ML-r2SCAN+rVV10 predicts that amorphous Ni81Na19 oxide (remark: a learned potential made the glass) has a formation energy per atom (E_form) of -1.30 eV/atom.

ML-r2SCAN+rVV10 gives amorphous Nb50Co45Ge5 oxide (remark: a learned potential made the glass) a ρ of 4.74 g/cc.

ML-r2SCAN gives W2Ta2KCsO12 (No. 2) a CBM effective mass of 2.18 m0.

ML-HSE06 predicts that the Al5Nb3Te2O13 (001) surface (No. 139) (from the bulk band edges) has an ionization energy of 6.34 eV.

ML-r2SCAN predicts that amorphous Bi51Pb25Si24 oxide (remark: a learned potential made the glass) has an ε_s of 19.4.

ML-TASK gives La32PN31 (No. 99) a predicted bandgap energy of 0.76 eV.

ML-PBEsol gives the Nb-Ni-Ga compound NbNiGa (No. 189) a formation energy from the elements of -0.43 eV/atom.

ML-HSE06+D3 predicts that RuAsSe (No. 14) has a formation energy from the elements of -0.55 eV/atom.

ML-HSE06 + SOC gives CdS0.625Te0.375/GaAs0.0625Sb0.9375 on InAs(001) (remark: this method failed a lab check) a valence band step from GaAs0.0625Sb0.9375 to CdS0.625Te0.375 of -1.10 eV.

ML-r2SCAN predicts that the (010) face of lanthanum silver silicide (La2AgSi3) (No. 69) has a vacuum work function of 2.42 eV.

ML-r2SCAN+D4 gives indium gallium telluride (InGaTe2) (No. 14) an average lattice thermal conductivity κ_L at 300 K without isotope scattering (Boltzmann transport equation, r2SCAN) of 1.69 W m-1 K-1.

ML-r2SCAN gives the (01-12) face of Li-Cu-Al compound Li6CuAl2 (No. 166) a vacuum work function of 2.91 eV.

ML-r2SCAN gives Zn and Cu on each other's sites in antiperovskite ZnCu3N (charge: 0) a formation energy of a close antisite pair of 0.71 eV.

ML-r2SCAN with HSE06 band edges predicts that Ti5Te4 on GaN(0001) (remark: this method failed a lab check) has an n-type Schottky barrier of 0.18 eV.

ML-r2SCAN+rVV10 gives Pm-3n W(100) on P42/mnm SnO2(100) (remark: this method failed a lab check) a W_sep of 3.92 J m⁻².

ML-r2SCAN, from the Fermi surface gives Sr3Y2Sn3Te2Pt4 (No. 62) an average Drude plasma frequency of 2.10 eV.